# Output of a DFT surrogate

Calculations on the Co host with Zr solute at T = 900 K with ML-r²SCAN yield a free energy change per solute atom on segregation from the bulk to grain boundaries of -0.97 eV.
With ML-r²SCAN, we obtain for the Ru host with H solute at T = 650 K a free energy change per solute atom on segregation from the bulk to grain boundaries of -0.50 eV.
With ML-r²SCAN, we obtain for the Co host with N solute at T = 700 K a free energy change per solute atom on segregation from the bulk to grain boundaries of -0.61 eV.
Calculations on N in Pd at 500 K with ML-r²SCAN yield a free energy change per solute atom on segregation from the bulk to grain boundaries of -0.39 eV.
Calculations on the Al host with Zn solute at T = 900 K with ML-r²SCAN yield a free energy change per solute atom on segregation from the bulk to grain boundaries of -0.16 eV.
With ML-r²SCAN, we obtain for the Co host with As solute at T = 400 K a free energy change per solute atom on segregation from the bulk to grain boundaries of -0.61 eV.
With ML-r²SCAN, we obtain for the Ag host with Hg solute at T = 850 K a free energy change per solute atom on segregation from the bulk to grain boundaries of -0.12 eV.
Calculations on the Al host with Mo solute at T = 700 K with ML-r²SCAN yield a free energy change per solute atom on segregation from the bulk to grain boundaries of -0.34 eV.
With ML-r²SCAN, we obtain for the Co host with Sr solute at T = 650 K a free energy change per solute atom on segregation from the bulk to grain boundaries of -1.99 eV.
With ML-r²SCAN, we obtain for the Rh host with Bi solute at T = 600 K a free energy change per solute atom on segregation from the bulk to grain boundaries of -0.94 eV.
Calculations on the Mo host with I solute at T = 800 K with ML-r²SCAN yield a free energy change per solute atom on segregation from the bulk to grain boundaries of -1.70 eV.
With ML-r²SCAN, we obtain for the Ni host with Sr solute at T = 800 K a free energy change per solute atom on segregation from the bulk to grain boundaries of -2.17 eV.
Calculations on H in Ag at 800 K with ML-r²SCAN yield a free energy change per solute atom on segregation from the bulk to grain boundaries of 0.01 eV.
With ML-r²SCAN, we obtain for the Ag host with Cl solute at T = 450 K a free energy change per solute atom on segregation from the bulk to grain boundaries of -0.53 eV.
Calculations on the Rh host with Cu solute at T = 750 K with ML-r²SCAN yield a free energy change per solute atom on segregation from the bulk to grain boundaries of -0.24 eV.
With ML-r²SCAN, we obtain for Ti in an hcp Co matrix (T = 700 K) a free energy change per solute atom on segregation from the bulk to grain boundaries of -0.31 eV.